Surrogate-model predictions

At the ML-estimated HSE06 level, diffusion of interstitial copper in yttrium sesquioxide in Ia$\bar{3}$ (bixbyite, charge state +2) shows a migration barrier of 1.34 eV.
According to surrogate r²SCAN, La migration by the vacancy mechanism in BeO in P63mc (wurtzite, on Be's site, paired with a vacancy of Be, charge -1) has a migration barrier of 2.69 eV.